ML estimates for materials that may not exist

Task: estimate the ML-r²SCAN result for GaNiTi [P$\bar{6}$m2, No. 187].
Answer: reflectance (550 nm) 53.0 %

Task: estimate the ML-r²SCAN result for Cr$_{3}$RhLa$_{2}$Sb$_{4}$ [P$\bar{4}$m2, No. 115].
Answer: reflectance (550 nm) 44.9 %

Task: estimate the ML-r²SCAN result for Hf$_{7}$Zr [R$\bar{3}$m, No. 166].
Answer: reflectance (550 nm) 54.4 %

Task: estimate the ML-r²SCAN result for HfPaTiPd4P4 [Pm].
Answer: reflectance (550 nm) 49.4 %

Task: estimate the ML-r²SCAN result for Ti3Ga5Si4Ge3 [P-62m].
Answer: reflectance (550 nm) 59.4 %

Q: What does ML-r²SCAN give for Na2Y2Si3GeAu2 [P3m1]?
A: The reflectance (550 nm) is 47.2 %.

Task: estimate the ML-r²SCAN result for IrCoCr$_{2}$Sc$_{4}$ [Cm, No. 8].
Answer: reflectance (550 nm) 48.9 %

Q: What does ML-r²SCAN give for Sn$_{5}$Pd [P$\bar{1}$, No. 2]?
A: The reflectance (550 nm) is 73.4 %.